Fe2O5As (P2_1/c, monoclinic)
functional: ML-r²SCAN+U
estimated bandgap: 1.06 eV

PdTiSb (Pnma, orthorhombic)
functional: ML-r2SCAN
estimated bandgap: 0.00 eV

Cs2Ca6SiSn3Pb (I-4c2, tetragonal)
functional: ML-r2SCAN
estimated bandgap: 0.70 eV

NaLiZnGeO4 (I-4)
functional: ML-r²SCAN+rVV10
estimated bandgap: 3.41 eV